Estimated by a model fitted to DFT

surrogate HSE06 hybrid DFT run on diamond cubic Si in Fd-3m, P on Si's site next to vanadium (V, which isn't a vacancy) on Si's site finished: E_bind ((P_{Si}-vanadium_{Si})⁺ from P_{Si}⁺ + vanadium_{Si}⁰, positive if bound) = 0.38 eV